hexagonal RaWO<sub>3</sub> in #194
functional: ML-HSE06 hybrid DFT
predicted energy gap: 0.53 eV

Ba2AmWO6 in P23
functional: ML-HSE06 hybrid DFT
predicted energy gap: 0.85 eV

BiCuCl4 in P4122
functional: ML-HSE06 hybrid DFT
predicted energy gap: 2.91 eV

monoclinic NaAl<sub>2</sub>PaSe<sub>4</sub> in #10
functional: ML-HSE06 hybrid DFT
predicted energy gap: 0.00 eV

Sr9In5 in P63/m
functional: ML-HSE06 hybrid DFT
predicted energy gap: 0.00 eV

monoclinic Si<sub>10</sub>H<sub>20</sub>N<sub>2</sub>O<sub>6</sub> in #14
functional: ML-HSE06 hybrid DFT
predicted energy gap: 5.92 eV

monoclinic SiOS in #14
functional: ML-HSE06 hybrid DFT
predicted energy gap: 5.31 eV

monoclinic Li<sub>2</sub>MnS<sub>3</sub> in #9
functional: ML-DD-RSH-CAM with spin-orbit coupling
predicted energy gap: 1.84 eV

tetragonal CaMg<sub>34</sub>SnTe<sub>36</sub>Pb<sub>3</sub> in #89
functional: ML-HSE06 hybrid DFT
predicted energy gap: 1.68 eV

FrCsK6Li6Sb8 in Pca21
functional: ML-HSE06 hybrid DFT
predicted energy gap: 0.80 eV

monoclinic Cu<sub>8</sub>Cd<sub>3</sub>ZrSi<sub>4</sub>Te<sub>8</sub>S<sub>8</sub> in #5
functional: ML-HSE06 hybrid DFT
predicted energy gap: 1.66 eV

triclinic Hg<sub>2</sub>SiSeS<sub>2</sub> in #2
functional: ML-HSE06 hybrid DFT
predicted energy gap: 2.29 eV